Surrogate-model predictions

According to ML-estimated r2SCAN+rVV10, the TiAl(101)–VSi-terminated A15-structured V3Si(001) interface (remark: this method has passed no lab check, and failed one on pairs that react) has an ideal work of separation of 4.18 J m⁻². At the ML-estimated r2SCAN+rVV10 level, the LaMg2(110) [Fd-3m]/ZnSnSb2(110) [I-42d] interface (remark: this method failed a lab check: work of separation) shows an ideal work of separation of 1.94 J m⁻². At the ML-estimated r2SCAN+rVV10 level, the NbGa3(101) [I4/mmm]/BaGeO3(001) [P2_12_12_1] interface (remark: this method failed a lab check: work of separation) shows an ideal work of separation of 0.81 J m⁻². At the ML-estimated r2SCAN+rVV10 level, the Cr3C2(001) [Pnma]/Fe4N(100) [Pm-3m] interface shows an ideal work of separation of 5.65 J m⁻². According to ML-estimated r2SCAN+rVV10, the BiPO4(10-10) [P3_121]/Rb2S5(001) [P2_12_12_1] interface has an ideal work of separation of 0.51 J m⁻². At the ML-estimated r2SCAN+rVV10 level, Pm-3n Nb3Ge(100) on R-3m NaYS2(10-14) (remark: this method failed a lab check: work of separation) shows an ideal work of separation of 1.18 J m⁻². At the ML-estimated r2SCAN+rVV10 level, the LiCoO2(10-14) [R-3m]/Mg2NF(100) [I4_1/amd] interface shows an ideal work of separation of 1.14 J m⁻². According to ML-estimated r2SCAN+rVV10, P63/mmc Ti(10-11) on Pnma SnS(100) (remark: this method failed a lab check: work of separation) has an ideal work of separation of 2.7 J m⁻². According to ML-estimated r2SCAN+rVV10, the ScSi(010) [Cmcm]/HgIn(10-14) [R-3m] interface has an ideal work of separation of 1.57 J m⁻². At the ML-estimated r2SCAN+rVV10 level, the FePt(101) [P4/mmm]/ThRh3(110) [Pm-3m] interface shows an ideal work of separation of 3.61 J m⁻². At the ML-estimated r2SCAN+rVV10 level, the Ti2N(111) [P4_2/mnm]/FeSn(10-10) [P6/mmm] interface shows an ideal work of separation of 2.67 J m⁻². At the ML-estimated r2SCAN+rVV10 level, the Pt2Ge(10-10) [P-62m]/Mo3Si(100) [Pm-3n] interface shows an ideal work of separation of 4.85 J m⁻². According to ML-estimated r2SCAN+rVV10, the Co2FeAl(110) [Fm-3m]/SrHg(110) [Pm-3m] interface has an ideal work of separation of 2.17 J m⁻². According to ML-estimated r2SCAN+rVV10, the TbMg(111) [Pm-3m]/AlF3(10-14) [R-3c] interface (remark: this method failed a lab check: work of separation) has an ideal work of separation of 1.37 J m⁻². At the ML-estimated r2SCAN+rVV10 level, the Ni3N(0001) [P6_322]/Au(111) [Fm-3m] interface shows an ideal work of separation of 3.28 J m⁻². At the ML-estimated r2SCAN+rVV10 level, the MgB2(0001) [P6/mmm]/Ta2N(0001) [P-31m] interface shows an ideal work of separation of 8.92 J m⁻². At the ML-estimated r2SCAN+rVV10 level, the MoP2(010) [Cmc2_1]/InTe(100) [Fm-3m] interface shows an ideal work of separation of 0.72 J m⁻². At the ML-estimated r2SCAN+rVV10 level, the CaMg2As2(0001) [P-3m1]/Ag2BaSnSe4(010) [I222] interface shows an ideal work of separation of 0.52 J m⁻². According to ML-estimated r2SCAN+rVV10, the Cu2GeTe3(010) [Imm2]/MgSe(100) [Fm-3m] interface (remark: this method failed a lab check: work of separation) has an ideal work of separation of 0.28 J m⁻². According to ML-estimated r2SCAN+rVV10, the MgB2(10-11) [P6/mmm]/V3Sb(110) [Pm-3n] interface has an ideal work of separation of 4.44 J m⁻². According to ML-estimated r2SCAN+rVV10, the Ge(111) [Fd-3m]/CaMg2N2(10-11) [P-3m1] interface has an ideal work of separation of 1.07 J m⁻². According to ML-estimated r2SCAN+rVV10, Pnnm Pd2B(010) on P4/mbm Hf3Si2(100) has an ideal work of separation of 4.17 J m⁻². At the ML-estimated r2SCAN+rVV10 level, the HoHg(100) [Pm-3m]/Cu2ZnSiTe4(001) [I-42m] interface (remark: this method failed a lab check: work of separation) shows an ideal work of separation of 2.43 J m⁻². According to ML-estimated r2SCAN+rVV10, the C(111) [Fd-3m]/Li3Sb(111) [Fm-3m] interface has an ideal work of separation of 1.94 J m⁻². At the ML-estimated r2SCAN+rVV10 level, the Co(0001) [P6_3/mmc]/PdS(001) [P4_2/m] interface (remark: this method failed a lab check: work of separation) shows an ideal work of separation of 2.66 J m⁻². At the ML-estimated r2SCAN+rVV10 level, the Re(0001)–B-terminated aluminium diboride-structured VB2(0001) interface (remark: this method has passed no lab check, and failed one on pairs that react) shows an ideal work of separation of 4.88 J m⁻². According to ML-estimated r2SCAN+rVV10, the ScRh3(100) [Pm-3m]/Ca4Sb2O(001) [I4/mmm] interface (remark: this method failed a lab check: work of separation) has an ideal work of separation of 1.91 J m⁻². According to ML-estimated r2SCAN+rVV10, the Rh(001)–rutile-structured SnO2(100) interface (remark: this method failed a lab check: a work of adhesion's change between two substrates) has an ideal work of separation of 2.1 J m⁻². According to ML-estimated r2SCAN+rVV10, the TbZn(100) [Pm-3m]/TmAu(110) [Pm-3m] interface has an ideal work of separation of 2.4 J m⁻². At the ML-estimated r2SCAN+rVV10 level, the TiTc(110) [Pm-3m]/SrNb4O6(001) [P4/mmm] interface shows an ideal work of separation of 1.84 J m⁻². According to ML-estimated r2SCAN+rVV10, Pna21 MgGeN2(100) on I4/mmm Na2HgO2(001) has an ideal work of separation of 0.9 J m⁻². At the ML-estimated r2SCAN+rVV10 level, Cmc21 Ge2ON2(100) on P3121 BaZnO2(0001) shows an ideal work of separation of 2.13 J m⁻².